Compound & Theory & Remark & Hole barrier from the first layer into the second [eV] \\
\hline
interface of β-Al$_{0.5}$In$_{0.25}$Ga$_{1.25}$O$_{3}$ with β-(Al$_{x}$In$_{1-x}$)$_{2}$O$_{3}$ (x = 0.75), pseudomorphic on β-Al$_{0.25}$Ga$_{1.75}$O$_{3}$($\bar{2}$01) & an ML model of a dielectric-dependent hybrid + spin-orbit coupling & this method failed a lab check & 0.20 \\